Estimates, from a fitted model

For each compound: ML-estimated bandgap [eV]; ML-estimated bulk modulus [GPa]; ML-estimated Youngs modulus [gigapascals]; ML-estimated enthalpy of formation from the elements [eV/atom]
Cu₁.₉₉Mg₀.₉₇Hg₀.₀₆Sn₀.₉₉Se₄ is 1.1 56 56 -0.61
Ag₃As₀.₈N₀.₂S₃ is 2.0 30.7 22 -0.10
Nb₀.₀₈O₅Ta₁.₉₂ is 4.1 162 180 -3.04
RbAgTe is 1.4 24.5 35 -0.70
KPb₂Br₅ is 3.5 15.8 21 -1.23
Al₂Pd₀.₉₂Cu₀.₀₈Cl₈ is 2.6 10.1 15 -1.48
Sr₂YbSbO₆ (space group P2₁/c) is 3.5 141 180 -3.03
RbAgSnHgTe4 is 0.66 20.4 26 -0.41
Sr₅Ta₃.₁₄Nb₀.₈₆O₁₅ is 4.2 128 170 -3.30
GeSe₁.₄S₀.₆O₆ is 5.1 40.3 74 -1.33
LaTeF is 1.8 71 90 -2.99
In₀.₂Ga₀.₈Se is 1.9 34.0 44 -0.75
BiOBr₀.₁₅I₀.₈₅ is 1.7 37.8 49 -1.01
Sn₀.₈Fe₀.₂Cl₂ is 2.8 24.1 26 -1.10
K₁.₆Cs₀.₄NaVCl₆ is 2.5 19.2 24 -1.98
Hf0.9Ti0.1O2 is 4.1 185 250 -3.76